Task: estimate the ML-r2SCAN+rVV10 result for monoclinic Rb2Dy2Sn3Te2Se5 (space group C2/m).
Answer: electron band mass 0.4 m0

Q: What does ML-r2SCAN+rVV10 give for monoclinic C4H18CaCl2O8 (space group C2/c)?
A: The electron band mass is 0.7 m0.

Q: What does ML-r2SCAN+rVV10 give for monoclinic C2H5CoN2O2S (space group P2_1/c)?
A: The electron band mass is 14 m0.

Task: estimate the ML-r2SCAN+rVV10 result for triclinic CaHf2SnS6 (space group P1).
Answer: electron band mass 0.9 m0